All values below are estimates from a machine-learned model of what the named method would give, not calculations or measurements. Some random noise has been added.

The short answer is that the ML-predicted HSE06 pairwise binding energy for Al substituting for Si and the Li_Si substitutional defect on neighbouring sites in SiGe, ordered as zinc blende (the real alloy is random) (remark: all defects neutral) is 0.60 eV.
The ML-predicted HSE06 result for the pair stabilization energy (energy saved by combining two neutral defects into a neutral complex) of one P atom in place of a host Ge atom and Ni at an interstitial site side by side in SiGe, ordered as zinc blende (the real alloy is random) is 0.9 eV.
For one Br atom in place of a host Ge atom in the first coordination shell of a single Nb interstitial in SiGe, the complex binding energy (sum of the two neutral formation energies minus that of the neutral pair) expected from ML-predicted HSE06 is 2.1 eV.
The ML-predicted HSE06 result for the interstitial binding energy (relative to the existing neutral cluster and a distant neutral interstitial, positive if bound) of a cluster of two Sn substituted next to a vacancy in germanium with interstitial Al attached is 4.4 eV.
With ML-predicted HSE06, the total neutral-cluster binding energy for a cluster of two Sb and two Be substituted next to a vacancy in germanium is about 4.9 eV.
The ML-predicted HSE06 data give the binding energy (separated minus paired, all defects neutral) for the nearest-neighbour configuration of one Hf atom in place of a host Ge atom and substitutional Nb on the Ge site in SiGe as 1.02 eV.
The ML-predicted HSE06 value of the binding energy for an extra Sc atom between lattice sites adjacent to one Mn atom in place of a host Ge atom in SiGe (remark: all defects neutral) is 2.46 eV.
